- Mg2La/InGaP2 (001) metal-semiconductor junction: ML-r2SCAN with HSE06 band edges (remark: this method failed a lab check) electron barrier 0.51 eV